Machine-learning estimates, not calculations

Calculations on W (110) on MoN (0001) with estimated r²SCAN+rVV10 (remark: this method has passed no lab check, and failed one on pairs that react) yield a work of separation of 4.92 J m⁻².
Calculations on monoclinic MoO2 (10-1) on a Cu (111) substrate with estimated r²SCAN+rVV10 yield a work of separation of 1.33 J m⁻².
Calculations on RuAl (110) on CoSi (001) with estimated r²SCAN+rVV10 (remark: this method has passed no lab check, and failed one on pairs that react) yield a work of separation of 4.22 J m⁻².
Calculations on Cs (110) on a Ti3AlC (100) substrate with estimated r²SCAN+rVV10 yield a work of separation of 0.7 J m⁻².
With estimated r²SCAN+rVV10, we obtain for HfS2 (0001) on a RbSmSe2 (10-14) substrate a work of separation of 0.35 J m⁻².
Calculations on SrSn (111) on a ThNi2 (10-11) substrate with estimated r²SCAN+rVV10 yield a work of separation of 1.57 J m⁻².
Calculations on ZrS3 (001) on a tetragonal PbTiO3 (100) substrate with estimated r²SCAN+rVV10 yield a work of separation of 0.4 J m⁻².
With estimated r²SCAN+rVV10, we obtain for CoGe (110) on a La2BiO2 (103) substrate a work of separation of 1.54 J m⁻².
With estimated r²SCAN+rVV10, we obtain for RbHoS2 (10-14) on a MgCl2 (0001) substrate a work of separation of 0.22 J m⁻².
With estimated r²SCAN+rVV10, we obtain for β-W (111) on a Tm (0001) substrate a work of separation of 4.24 J m⁻².
Calculations on P6/mmm ScB2(11-20) on P21/m HfTe3(001) with estimated r²SCAN+rVV10 yield a work of separation of 1.15 J m⁻².
Calculations on YZn (100) on a MgAl2O4 (100) substrate with estimated r²SCAN+rVV10 (remark: this method failed a lab check: work of separation) yield a work of separation of 2.5 J m⁻².
With estimated r²SCAN+rVV10, we obtain for Al (001) on HfSi (210) (remark: this method has passed no lab check, and failed one on pairs that react) a work of separation of 2.33 J m⁻².
With estimated r²SCAN+rVV10, we obtain for Ni (100) on a LuPO4 (110) substrate (remark: this method failed a lab check: work of separation) a work of separation of 1.04 J m⁻².
Calculations on NbBO4 (110) on a KCuO2 (010) substrate with estimated r²SCAN+rVV10 yield a work of separation of 0.27 J m⁻².
Calculations on In (101) on a Rb2P3 (111) substrate with estimated r²SCAN+rVV10 (remark: this method failed a lab check: work of separation) yield a work of separation of 0.49 J m⁻².
Calculations on SrMg (111) on a TaN (10-11) (P-6m2) substrate with estimated r²SCAN+rVV10 yield a work of separation of 2.17 J m⁻².
Calculations on LaCuO2 (01-12) on an InGaO3 (11-20) substrate with estimated r²SCAN+rVV10 yield a work of separation of 1.44 J m⁻².
With estimated r²SCAN+rVV10, we obtain for Sr (111) on LiTaO3 (11−20) (remark: this method failed a lab check: a work of adhesion's change between two substrates) a work of separation of 1.42 J m⁻².
With estimated r²SCAN+rVV10, we obtain for FePd (101) on a LaRh2 (110) substrate a work of separation of 3.17 J m⁻².
With estimated r²SCAN+rVV10, we obtain for I4/mcm Pt3Ge(211) on Pnma IrGe(001) a work of separation of 2.94 J m⁻².
Calculations on Cu2GeTe3 (010) on a TiSe2 (0001) substrate with estimated r²SCAN+rVV10 yield a work of separation of 0.28 J m⁻².
With estimated r²SCAN+rVV10, we obtain for LaPd3 (100) on a Hf5Te4 (110) substrate a work of separation of 2.17 J m⁻².
Calculations on CdSnAs2 (100) on a PtGeSe (010) substrate with estimated r²SCAN+rVV10 yield a work of separation of 0.89 J m⁻².
With estimated r²SCAN+rVV10, we obtain for BaNb7O9 (001) on a MgRh2O4 (100) substrate (remark: this method failed a lab check: work of separation) a work of separation of 2.68 J m⁻².
With estimated r²SCAN+rVV10, we obtain for PtCoO2 (0001) on a ScAl3 (111) substrate a work of separation of 6.82 J m⁻².
Calculations on Ta2N (10-10) on an InBO3 (10-11) substrate with estimated r²SCAN+rVV10 (remark: this method failed a lab check: work of separation) yield a work of separation of 2.83 J m⁻².
With estimated r²SCAN+rVV10, we obtain for Si (100) on a UO3 (100) substrate a work of separation of 1.57 J m⁻².
With estimated r²SCAN+rVV10, we obtain for Pnma Mg2SiO4(100) on P6/mmm Li3N(11-20) a work of separation of 1.44 J m⁻².
With estimated r²SCAN+rVV10, we obtain for V3Ge (100) on a NiAl (110) substrate a work of separation of 3.38 J m⁻².
With estimated r²SCAN+rVV10, we obtain for Fd-3m YIr2(111) on Pm-3m ZrRh3(111) a work of separation of 4.4 J m⁻².
Calculations on R-3c LaCuO3(11-20) on P-43m Cu3NbSe4(110) with estimated r²SCAN+rVV10 (remark: this method failed a lab check: work of separation) yield a work of separation of 0.95 J m⁻².